Estimates for ideal, clean interfaces

We ran estimated r2SCAN+rVV10 on the Sr(001)–MoC(101̄1) (tungsten carbide type) interface (remark: this method has passed no lab check, and failed one on pairs that react) and found that its work of separation (WoS) is 1.8 J/m2.

When Pm-3m SrTiO3(110) on F-43m GaSb(110) is calculated with estimated r2SCAN+rVV10, the work of interfacial separation is 0.5 J/m2.

When Sr(101̄0) (P6₃/mmc) on top of Na(100) (Im3̄m) is calculated with estimated r2SCAN+rVV10, the work of interfacial separation is 0.5 J/m2.

When ScAl₃(111) (Pm3̄m) on top of MgTi₂O₅(001) (Cmcm) is calculated with estimated r2SCAN+rVV10 (remark: this method failed a lab check: work of separation), the work of interfacial separation is 1.4 J/m2.

We ran estimated r2SCAN+rVV10 on I4/mmm HfH2(101) on Fm-3m SrF2(111) (remark: this method failed a lab check: work of separation) and found that its work of interfacial separation is 0.5 J/m2.

When P63mc CdSe(11-20) on Immm K2PtS2(001) is calculated with estimated r2SCAN+rVV10, the work of interfacial separation is 0.3 J/m2.

When LuS(100) (Fm3̄m) on top of Ta₂N(0001) (P3̄1m) is calculated with estimated r2SCAN+rVV10, the work of interfacial separation is 2.8 J/m2.

When Fm-3m Pb(111) on Pmmn Cu3Al(001) is calculated with estimated r2SCAN+rVV10, the work of interfacial separation is 1.7 J/m2.

We ran estimated r2SCAN+rVV10 on ZrTe₃(001) (P2₁/m) on top of YGa₂(101̄1) (P6/mmm) and found that its work of interfacial separation is 1 J/m2.

We ran estimated r2SCAN+rVV10 on I-4 Ti3Ge(101) on Cmc21 Zn2PN3(100) (remark: this method failed a lab check: work of separation) and found that its work of interfacial separation is 3 J/m2.

When Co₂FeAl(111) (Fm3̄m) on top of RbTmO₂(0001) (R3̄m) is calculated with estimated r2SCAN+rVV10 (remark: this method failed a lab check: work of separation), the work of interfacial separation is 0.4 J/m2.

We ran estimated r2SCAN+rVV10 on HfO₂(100) (Pca2₁) on top of ZnSiN₂(010) (Pna2₁) and found that its work of interfacial separation is 3.1 J/m2.

When Cr₃C₂(001) (Pnma) on top of Ge(100) (Fd3̄m) is calculated with estimated r2SCAN+rVV10 (remark: this method failed a lab check: work of separation), the work of interfacial separation is 2.8 J/m2.

When the Ti(0001)–Mg-terminated KMgF₃(001) (cubic perovskite type) interface is calculated with estimated r2SCAN+rVV10 (remark: this method failed a lab check: a work of adhesion's change between two substrates), the work of separation (WoS) is 0.8 J/m2.

We ran estimated r2SCAN+rVV10 on TmIn₃(100) (Pm3̄m) on top of TiW(100) (Fd3̄m) [bcc (100)] and found that its work of interfacial separation is 3.4 J/m2.

We ran estimated r2SCAN+rVV10 on P6/mmm LaCu2(10-11) on P-6m2 NbN(10-12) and found that its work of interfacial separation is 3.4 J/m2.